Machine-learning estimates for possibly hypothetical materials

Calculations on RbAg$_{2}$TaSe$_{4}$ (Ama2) with ML-r2SCAN+rVV10 (remark: without LO-TO splitting) yield an ω$_{max}$(Γ) of 277 cm⁻¹.